Estimates, from a fitted model

Columns: ML-estimated highest phonon frequency [wavenumbers]; ML-estimated polycrystalline bulk modulus [gigapascals]; ML-estimated shear modulus [GPa]; ML-estimated enthalpy of formation ΔH_f [eV/atom]
Cs₃Re₃Sn₂Pt₂S₂₀ | 459 23.1 14.5 -0.59
Li₂Co(TeO₄)₂ | 787 102 55 -1.6
YbZrSi | 297 81 44.8 -0.72
Na₆AsS₅BrO₁₄ | 1124 30.1 15.8 -1.7
hexagonal KCdSiO₃F (space group P6̄m2) | 1016 75 30.2 -2.6
GaAgH2CO5 | 2925 58 22.0 -1.3
NiSiTe9Zr3 | 371 34.4 19.6 -0.74
MgNiSO | 559 86 48.2 -1.5
SmNb₃S₉ | 440 75 36.6 -1.3
AlK₃Se₃ | 360 19.5 8.3 -1.4
La₄Te₂SN₂ | 509 55 28.7 -2.0
Y₂Al₆Ge₃ | 354 80 42.3 -0.43
Ag₃Al₂S₇Ta | 503 46.5 19.7 -0.9
NaLaWS4 | 417 41.7 20.6 -1.5
Ca6Al6.4Ba0.6O16 | 848 135 68 -3.4
Ru₅O₂ | 489 257 84 -0.31
YFe₃B₄O₁₂ | 1300 177 62 -2.5
Ho4Zr3O12 | 776 167 90 -3.9
Sc0.25Y0.75B2 | 752 172 155 -0.8
GaTa₃O₉ | 918 203 87 -2.9
Br₉Er₂Na₂₁O₁₄V₂ | 682 36.7 18.8 -2.2
In0.08Ga0.92Sb | 227 55 31.6 -0.20
Ba3Sb2 | 132 29.4 15.2 -1.2
Ti₄AlO₃ | 543 186 96 -2.2
Nb₃SnSe₆ | 300 65 38.4 -0.9
CaBe₂B₂O₆ | 1431 104 61 -3.0
HfMgSb₂ | 231 68 34.4 -0.56
NaC3 | 2337 38.9 20.9 0.16
KSn₄V₃O₁₂ | 779 97 51 -2.2
TiFeBi₀.₈₇La₀.₁₃PbO₆ | 709 98 47.5 -2.0
Ti₀.₇₉₀₄La₀.₀₄₁₆B₂ | 923 227 217 -0.9
YbAuC2 | 1438 95 35.6 -0.12